# Approximate values from a learned model for possibly hypothetical materials (not simulated directly)

crystal & symmetry & system & method & remark & result \\
\hline
In0.9375Al0.0625As0.875Sb0.125/In0.8125Ga0.1875P heterostructure, pseudomorphic on GaSb(001) & - & - & ML-HSE06 + spin-orbit coupling & this method failed a lab check & valence band offset of In0.9375Al0.0625As0.875Sb0.125 with respect to In0.8125Ga0.1875P 0.25 eV \\
monolayer phosphorene on Al(111) & - & - & ML-r²SCAN+rVV10 with HSE06 band edges & this method failed a lab check & Schottky barrier Φ_n 0.41 eV \\
La12Ni5In & Immm, no. 71 & - & ML-r²SCAN & - & compression modulus 38.4 GPa \\
Pr2PSbO8(100) surface & I-4m2, no. 119 & - & ML-RPBE & - & RPBE ΔE_ads(*H) 0.32 eV \\
yttrium sesquisulfide(10-1) surface & C2/c, no. 15 & from the bulk band edges & ML-HSE & - & ionization potential (IP) 6.09 eV \\
Ti3V2Ga3 & P63/mcm & - & ML-r²SCAN & - & formation enthalpy -0.44 eV/atom \\
BeO2 & P1 & - & ML-r²SCAN & - & ε_elec from r2SCAN 2.71 \\
Ba2Y2O5 & Ima2 & - & an ML model of a calculation of effective masses (r²SCAN on HSE06's structure, without spin-orbit coupling) & - & direction-averaged hole mass 1.31 m₀ \\